Surrogate-model predictions for materials that may not exist (not simulated directly).

formula; space group; functional; reflectance below the gap
Ba6Te5Se; #119; ML-HSE06 hybrid DFT; 0.15
HgSc2Te4; #227; ML-r2SCAN and r2SCAN+rVV10; 0.30